formula, symmetry, system, functional, ionization energy [eV]
C9H12LiNO3, P-1, "(001) surface, from the bulk band edges", ML-r2SCAN meta-GGA, 5.4